Approximate values from a learned model for real and hypothetical materials:

* KNbO3/KTa0.5Nb0.5O3 on LSAT(001): an ML model of a dielectric-dependent hybrid+SOC (remark: this method failed a lab check) conduction-band offset (second layer minus the first layer) 0.31 eV